Estimates for ideal, clean interfaces

I4/m Ti5Se4(110) on a R3m InSe(0001) substrate; surrogate r²SCAN+rVV10 (remark: this method failed a lab check: work of separation); work of separation (WoS) 0.36 J/m^2
P6_3mc MoN(10-10) on a P4/mmm TiAl(110) substrate; surrogate r²SCAN+rVV10; work of separation (WoS) 3.97 J/m^2
Fm-3m Pd(110) on R-3m TlErS2(0001); surrogate r²SCAN+rVV10 (remark: this method failed a lab check: work of separation); work of separation (WoS) 1.38 J/m^2
P6_3/mmc Os(10-10) on a Pm-3m Ti3AlC(100) substrate; surrogate r²SCAN+rVV10; work of separation (WoS) 5.23 J/m^2